# Output of a DFT surrogate for possibly hypothetical materials

ML-DFT (r2SCAN) predicts that Ti5Al25Fe2Rh3 (P4/mmm) has a highest phonon frequency ω_max of 433 1/cm.
ML-DFT (r2SCAN) gives Ca2NiAs2 (C2) a highest phonon frequency ω_max of 273 1/cm.
ML-DFT (r2SCAN) predicts that Na2Li8O5 (P4/nmm) has a highest phonon frequency ω_max of 758 1/cm.
ML-r²SCAN+rVV10 gives Zn3Ge5Te3S8 (P4/mcc) a highest phonon frequency ω_max of 397 1/cm.
ML-DFT (r2SCAN) gives LuWN3 (R3c) a highest phonon frequency ω_max of 955 1/cm.
ML-DFT (r2SCAN) gives LiSr2Cl5 (C2/c) a highest phonon frequency ω_max of 355 1/cm.
ML-r²SCAN+rVV10 gives Cs4PuThAg4Se8 (Cmc21) a highest phonon frequency ω_max of 207 1/cm.
ML-r²SCAN+U predicts that NiGeF6 (P-31c) has a highest phonon frequency ω_max of 685 1/cm.
ML-DFT (r2SCAN) predicts that In2Ag2AsI2F18 (Pmn21) has a highest phonon frequency ω_max of 691 1/cm.
ML-r²SCAN+rVV10 gives GaSn2O3(BO3) (P21/c) a highest phonon frequency ω_max of 1324 1/cm.
ML-r²SCAN+rVV10 gives SnPo (Pnma) a highest phonon frequency ω_max of 135 1/cm.
ML-r²SCAN+rVV10 gives Ge2S3 (P-31m) a highest phonon frequency ω_max of 416 1/cm.
ML-DFT (r2SCAN) gives GaVO4 (P2/c) a highest phonon frequency ω_max of 882 1/cm.
ML-DFT (r2SCAN) predicts that RaBiPtO6 (P312) has a highest phonon frequency ω_max of 630 1/cm.
ML-r²SCAN+rVV10 predicts that cubic antiperovskite Rb3OBr has a highest phonon frequency ω_max of 311 1/cm.
ML-DFT (r2SCAN) gives La2BiScO7 (Imma) a highest phonon frequency ω_max of 687 1/cm.